Machine-learning estimates, not calculations

With ML-r²SCAN+rVV10, we obtain for a Li(100)/TiIr3(100) stack a work of separation (WoS) of 3.37 J/m2. Calculations on a GdSb(100)/NbSe2(0001) stack with ML-r²SCAN+rVV10 yield a work of separation (WoS) of 1.58 J/m2. Calculations on an Y3TaO7(110)/GdVO4(100) stack with ML-r²SCAN+rVV10 yield a work of separation (WoS) of 1.61 J/m2. Calculations on a film of Nb(110) on MnP-structured PtSi(111) with ML-r²SCAN+rVV10 (remark: this method has passed no lab check, and failed one on pairs that react) yield an interfacial cleavage energy of 3.85 J/m2. Calculations on a KTbS2(0001)/cubic ZrO2(111) stack with ML-r²SCAN+rVV10 yield a work of separation (WoS) of 0.23 J/m2. With ML-r²SCAN+rVV10, we obtain for a film of Cu(001) on cubic perovskite-structured KMgF3(110) (remark: this method failed a lab check: a work of adhesion's change between two substrates) an interfacial cleavage energy of 0.53 J/m2. Calculations on a NaBr(100)/CoF2(110) stack with ML-r²SCAN+rVV10 yield a work of separation (WoS) of 0.5 J/m2. Calculations on an In(001)/ScB12(100) stack with ML-r²SCAN+rVV10 yield a work of separation (WoS) of 1.88 J/m2. With ML-r²SCAN+rVV10, we obtain for a ThNi2(10-11)/PdSi(101) stack a work of separation (WoS) of 2.81 J/m2. Calculations on a TiGa3(001)/Cu2HgGeS4(001) stack with ML-r²SCAN+rVV10 (remark: this method failed a lab check: work of separation) yield a work of separation (WoS) of 1.91 J/m2. Calculations on a TiSi2(021) (Cmcm)/HoAs(100) stack with ML-r²SCAN+rVV10 yield a work of separation (WoS) of 1.32 J/m2. Calculations on a cubic TaN(100)/HfIr3(100) stack with ML-r²SCAN+rVV10 yield a work of separation (WoS) of 4.6 J/m2.